Machine-learning estimates for known or invented materials (not calculations).

* Cmcm TiSi2(010) on P63/mmc BN(0001): ML-r²SCAN+rVV10 with HSE06 band edges (remark: this method failed a lab check) electron barrier 1.75 eV
* SiO<sub>2</sub>(001) (P4<sub>1</sub>2<sub>1</sub>2) covered by MnPt(110) (P4/mmm): ML-r²SCAN+rVV10 with HSE06 band edges (remark: this method failed a lab check) electron barrier 3.71 eV
* P63/mmc Co(10-11) on Fm-3m CrN(100): ML-r²SCAN+rVV10 with HSE06 band edges (remark: this method failed a lab check) electron barrier 0.40 eV
* R-3m PdCoO2(01-12) on R3m MoS2(0001): ML-r²SCAN+rVV10 with HSE06 band edges (remark: this method failed a lab check) electron barrier 0.55 eV
* RbAs<sub>3</sub>(100) (I4/mcm) covered by Na(110) (Im-3m): ML-r²SCAN+rVV10 with HSE06 band edges (remark: this method failed a lab check) electron barrier 0.41 eV
* Fm-3m Al(110) on Pm-3m BaSnO3(100): ML-r²SCAN+rVV10 with HSE06 band edges (remark: this method failed a lab check) electron barrier -0.67 eV
* P6/mmm YSi2(10-10) on P-4m2 GaBAs2(112) [zincblende (110)], fit 2: ML-r²SCAN+rVV10 with HSE06 band edges (remark: this method failed a lab check) electron barrier 0.94 eV
* PtO<sub>2</sub>(110) (Pnnm) covered by MoC(11-20) (P-6m2): ML-r²SCAN+rVV10 with HSE06 band edges (remark: this method failed a lab check) electron barrier 0.94 eV
* CaPdF<sub>6</sub>(01-12) (R-3) covered by NdGa<sub>2</sub>(10-11) (P6/mmm): ML-r²SCAN+rVV10 with HSE06 band edges (remark: this method failed a lab check; 4f levels left out) electron barrier 0.82 eV
* Ca<sub>3</sub>WO<sub>6</sub>(010) (P2<sub>1</sub>/c) covered by Mo<sub>2</sub>C(010) (Pbcn): ML-r²SCAN+rVV10 with HSE06 band edges (remark: this method failed a lab check) electron barrier 0.57 eV
* P63/mmc Nb2AlC(0001) on C2/m AlWO4(20-1): ML-r²SCAN+rVV10 with HSE06 band edges (remark: this method failed a lab check) electron barrier 0.38 eV
* NbBO<sub>4</sub>(110) (I4<sub>1</sub>/amd) covered by TaB<sub>2</sub>(10-12) (P6/mmm): ML-r²SCAN+rVV10 with HSE06 band edges (remark: this method failed a lab check) electron barrier 0.54 eV
* InSe(0001) (R3m) covered by Mo(110) (Im-3m), coincidence cell 2: ML-r²SCAN+rVV10 with HSE06 band edges (remark: this method failed a lab check) electron barrier 0.56 eV
* CaCrO<sub>4</sub>(101) (I4<sub>1</sub>/amd) covered by Mo(110) (Im-3m): ML-r²SCAN+rVV10 with HSE06 band edges (remark: this method failed a lab check) electron barrier 0.18 eV
* OsAs<sub>2</sub>(101) (Pnnm) covered by Sc<sub>2</sub>C(0001) (P-3m1): ML-r²SCAN+rVV10 with HSE06 band edges (remark: this method failed a lab check) electron barrier 0.68 eV
* Pm-3m MgPd(100) on I4/mmm KAgO(110), fit 2: ML-r²SCAN+rVV10 with HSE06 band edges (remark: this method failed a lab check) electron barrier 0.53 eV
* CdZnTe<sub>2</sub>(100) (P-4m2) [zincblende (110)] covered by YB<sub>12</sub>(100) (Fm-3m): ML-r²SCAN+rVV10 with HSE06 band edges (remark: this method failed a lab check) electron barrier 0.72 eV
* YF<sub>3</sub>(010) (Pnma) covered by YbPd(110) (Pm-3m): ML-r²SCAN+rVV10 with HSE06 band edges (remark: this method failed a lab check) electron barrier 2.62 eV
* Ca<sub>3</sub>WO<sub>6</sub>(010) (P2<sub>1</sub>/c) covered by Ru<sub>5</sub>Si<sub>3</sub>(010) (Pbam): ML-r²SCAN+rVV10 with HSE06 band edges (remark: this method failed a lab check) electron barrier 0.74 eV
* MgO(100) (Fm-3m) covered by FeSn(0001) (P6/mmm): ML-r²SCAN+rVV10 with HSE06 band edges (remark: this method failed a lab check) electron barrier 3.92 eV
* KYS<sub>2</sub>(0001) (R-3m) covered by HfTe<sub>3</sub>(001) (P2<sub>1</sub>/m): ML-r²SCAN+rVV10 with HSE06 band edges (remark: this method failed a lab check) electron barrier 3.00 eV
* Sb<sub>2</sub>Te<sub>3</sub>(0001) (R-3m) covered by Cr<sub>3</sub>C<sub>2</sub>(001) (Pnma): ML-r²SCAN+rVV10 with HSE06 band edges (remark: this method failed a lab check) electron barrier -0.25 eV
* P63/mmc Nb2GaC(0001) on Pnma YScO3(001): ML-r²SCAN+rVV10 with HSE06 band edges (remark: this method failed a lab check) electron barrier 2.09 eV
* AlN(11-20) (P6<sub>3</sub>mc) covered by Pd<sub>3</sub>Sn(110) (Pm-3m): ML-r²SCAN+rVV10 with HSE06 band edges (remark: this method failed a lab check) electron barrier 3.22 eV